Learned estimates of DFT results for known or invented materials.

Task: estimate the ML-r2SCAN meta-GGA result for ZrCuInGa (Pmmm).
Answer: estimated band gap 0.00 eV

Q: What does ML-r2SCAN meta-GGA give for HfSiO4 with a BaSn metal gate (remark: a learned potential made the glass; this method failed a lab check)?
A: The effective work function is 3.61 eV.

Task: estimate the ML-r2SCAN+rVV10 result for the (11-1) surface of Rb2AsTe3 (P21/c).
Answer: ionization energy 4.16 eV

Q: What does ML-RPBE give for the (-113) surface plane of Fe2Ni13 (P-1, No. 2)?
A: The adsorption energy of OH by RPBE is -0.18 eV.

Task: estimate the ML-HSE06 hybrid DFT result for In on Cd's site in Ag2CdSnSe2S2 (Fmm2) (remark: further charges may be stable).
Answer: transition level above valence band (+1/0) 0.88 eV

Task: estimate the ML-r2SCAN+rVV10 result for NaCuPt4F24 (R-3m, No. 166) (remark: without LO-TO splitting).
Answer: top optical phonon 694 cm-1

Q: What does ML-r2SCAN+rVV10 with HSE06 band edges give for Sn(100) deposited on zinc blende-type SiC(110)?
A: The electron barrier is 0.51 eV.

Task: estimate the ML-r2SCAN with HSE06 band edges result for Mg vacancy in MgSiAs2 (P-42c) (in the growth that favours it most) (remark: further charges may be stable).
Answer: formation energy with Fermi level in mid gap 1.73 eV

Q: What does ML-r2SCAN meta-GGA give for V6GaGe (Fm-3m, No. 225)?
A: The estimated band gap is 0.00 eV.

Task: estimate the ML-r2SCAN+U result for the (110) surface plane of Ba2BRuO6 (C2/m, No. 12) (from the bulk band edges).
Answer: ionization energy 3.87 eV

Task: estimate the ML-r2SCAN meta-GGA result for Sm5YN4 (P2/c, No. 13).
Answer: shear modulus 51 GPa

Q: What does ML-r2SCAN+rVV10 with HSE06 band edges give for a fcc Pd(100) contact on cubic ScNiBi(110) (remark: this method failed a lab check)?
A: The electron barrier is 0.26 eV.